Rough figures, taken from calculations and perturbed at random.

Note that the approximate PBE0 binding energy for (W_Hf-Zr_Hf)•• formed from W_Hf•• + Zr_Hf× (energy released on pairing) for the (W_Hf–Zr_Hf) defect complex in m-hafnium dioxide is about 0.0 eV.
Turning to the (La_Zr–W_Hf) defect complex in ordered Hf0.5Zr0.5O2 (Pc, monoclinic, atomically ordered alloy) (remark: La_Zr–W_Hf(-7) may not be converged; some electrons of La_Zr–W_Hf(-7) may be the host's own; the host may rearrange around La_Zr–W_Hf(-7); some electrons of W_Hf(-6) may be the host's own; W_Hf(-6) may not be converged; the host may rearrange around W_Hf(-6)), the approximate hybrid DFT (HSE06) binding energy for (La_Zr-W_Hf)′′′′′′′ formed from La_Zr′ + W_Hf′′′′′′ (energy released on pairing) amounts to -0.77 eV.
Our approximate hybrid DFT (HSE06) estimate of the binding energy for EF at the CBM (energy released on pairing) for In on Hf's site next to interstitial Li in monoclinic HfO2 (P21/c) (remark: some electrons of In_Hf–Li_i(-2) may be the host's own; some electrons of Li_i(-1) may be the host's own) is about 0.0 eV.
Approximate hybrid DFT (HSE06) binding energy for EF at the VBM (energy released on pairing) for F on O's site next to Y on Sn's site in alpha-SnO (P4/nmm) (remark: F_O–Y_Sn(+2) has rearranged away from the named sites): 0.02 eV.
If you need the binding energy for (Au_Si-Na_i)′ formed from Au_Si′ + Na_i• + e⁻ (energy released on pairing) for the (Au_Si–Na_i) defect complex in diamond cubic silicon (Fd-3m, cubic), approximate hybrid DFT (HSE06) gives about 1.05 eV.
Here the binding energy for EF at the CBM (energy released on pairing) for the (C_As–H_i) defect complex in cubic boron arsenide (F-43m, cubic) is given by approximate hybrid DFT (HSE06) as about 0.8 eV.
Question: For the (F_O–V_O) defect complex in bixbyite yttrium(III) oxide, what is the binding energy for (F_O-V_O)′′ formed from F_O′ + V_O′ (energy released on pairing) in approximate DFT (r2SCAN)? Answer: 0.2 eV.
Entry for the (C_N–V_N) defect complex in Si2N2O (disilicon dinitride oxide) (Cmc21, orthorhombic) (remark: C_N–v_N can rearrange into a lower defect; v_N(0) can rearrange into a lower defect; v_N can rearrange into a lower defect): approximate hybrid DFT (HSE06) binding energy for (C_N-V_N)′ formed from C_N′ + V_N× (energy released on pairing) = 1.0 eV.
